{"compound": "rhombohedral As2Te2Se", "space_group": "R-3m", "system": "Mo at an interstitial site (Mo_{i})", "method": "an ML model of the study of a defect (r²SCAN+rVV10, against HSE06's band edges)", "remark": "further charges may be stable", "defect formation energy (DFE) with EF at the center of the band gap, under defect-favoring growth conditions [eV]": 2.27}
{"compound": "melt-quenched amorphous Sb11S89", "method": "ML-r²SCAN+rVV10", "remark": "a learned potential made the glass", "mass per unit volume [g/cm³]": 2.52}
{"compound": "monoclinic SrSbAuSe3", "space_group": "P2_1/m", "method": "ML-r²SCAN+rVV10", "estimated band gap [eV]": 0.43}
{"compound": "Al in the Ir matrix (T = 450 K)", "method": "ML-r2SCAN", "segregation free energy at grain boundaries (ΔF_seg) [eV]": -0.27}
{"compound": "cubic Pb7Sr6O16", "space_group": "I-43d", "system": "(111) facet", "method": "ML-r2SCAN", "γ_surf [J/m^2]": 0.64}
{"compound": "trigonal Nd2TeSe2", "space_group": "P-3m1", "system": "(0001) facet, from the bulk band edges", "method": "ML-r²SCAN+rVV10", "remark": "4f levels left out", "IP [eV]": 5.97}
{"compound": "La4Nd2HfC2O16", "space_group": "Pca21", "method": "ML-r²SCAN+rVV10", "remark": "4f levels left out", "estimated band gap [eV]": 4.11}
{"compound": "triclinic NbMnF6", "space_group": "P-1", "method": "ML-r²SCAN+U and HSE06", "static dielectric constant ε0": 6.52}
{"compound": "rhombohedral Al4C3", "space_group": "R-3m", "system": "(01-15) facet, from the bulk band edges", "method": "ML-r2SCAN", "IP [eV]": 4.27}
{"compound": "YH11C11O11", "space_group": "P-1", "method": "ML-r²SCAN+rVV10", "effective hole mass [m_0]": 7.2}
{"compound": "PtHf on amorphous ZrO2", "method": "ML-r2SCAN", "remark": "a learned potential made the glass", "unrelaxed work of separation [J/m^2]": 3.76}
{"compound": "monoclinic Li3SO4H", "space_group": "P2_1/m", "system": "N-for-O substitution (N_{O})", "method": "ML-DD-RSH-CAM", "remark": "further charges may be stable", "(0/-) charge transition level above the VBM [eV]": 4.79}
{"compound": "2L-Fe(OH)2", "method": "ML-r²SCAN+rVV10", "remark": "this method failed a lab check", "separation energy per unit area [J/m^2]": 0.590}
{"compound": "melt-quenched amorphous (MgO)0.576(SrO)0.251(TiO2)0.126(Sc2O3)0.047", "method": "an ML model of a learned potential", "density (d) [g/cm³]": 3.67}
{"compound": "hexagonal Co7Sm2B3", "space_group": "P6/mmm", "method": "ML-r2SCAN", "B0 [GPa]": 172}
{"compound": "rhombohedral Ba3P2O6", "space_group": "R-3m", "method": "ML-DD-RSH-CAM with spin-orbit coupling", "estimated band gap [eV]": 5.15}